Surrogate-model predictions

Formula	Functional	Remark	Result
HfB$_2$(0001) [P6/mmm] on a HfIr$_3$(110) [Pm-3m] substrate	ML-estimated r²SCAN+rVV10	-	interface separation energy 6.6 J/m^2
Mo$_5$Si$_3$(110) [I4/mcm] on a V$_3$Ge(110) [Pm-3n] substrate	ML-estimated r²SCAN+rVV10	-	interface separation energy 5.69 J/m^2
Pd$_3$Te$_2$(010) [Cmcm] on a ZnSb(100) [Pbca] substrate	ML-estimated r²SCAN+rVV10	this method failed a lab check: work of separation	interface separation energy 1.1 J/m^2
CuZn(110)/Sr-terminated cubic perovskite-structured SrVO$_3$(001) interface	ML-estimated r²SCAN+rVV10	this method has passed no lab check, and failed one on pairs that react	work of interfacial separation per unit area 0.96 J/m^2